ML-r2SCAN meta-GGA predicts that ZnNiCoY2 (#44) has a θ_Debye of 285 K.
ML-r2SCAN meta-GGA predicts that the (010) surface of Ba3(CO3)Br4 (Pnma) has an estimated forbidden gap width at the crystal surface of 4.37 eV.
ML-r2SCAN meta-GGA gives MnTaTi (#107) a hyperbolic window width of 0.000 eV.
ML-r²SCAN+rVV10 shifted to the HSE06 gap gives niobium oxytrifluoride (#6) an optical anisotropy Δn in the long-wavelength limit of 0.181.
ML-r2SCAN meta-GGA gives VTe2W2Se3S (#25) a cohesive energy of 4.56 eV per atom.
ML-r²SCAN+rVV10 gives K7HfSiAg7O11 (P-4m2) (at 300 K) a lattice thermal conductivity at a grain size of 100 nm of 0.74 W/(m K).
ML-r2SCAN meta-GGA gives Ni2CoMn (#123) an imaginary dielectric function ε_2 (interband only) at 5 eV of 5.88.
ML-r²SCAN+U gives ZnCu2Cl6 (R3m) a widest gap in the phonon density of states of 12 cm^-1.
ML-r²SCAN+rVV10 gives C20H11F2PO2 (#2) an energy offset of the second conduction band from the first of 0.06 eV.
ML-r²SCAN+rVV10 gives Fd-3m LaPt2(111) on Fm-3m Cu(111), fit 4 a ΔΦ (LaPt2 relative to Cu) of -1.11 eV.
ML-DD-r²SCANH with spin-orbit coupling gives LaSeBr (#109) a lowest direct band-to-band transition energy minus band gap in DD-r2SCANH of 0.025 eV.
ML-r2SCAN meta-GGA predicts that Au2IrIn4Mg3Ba3 (#164) has a cohesive energy including spin-orbit coupling of 3.09 eV per atom.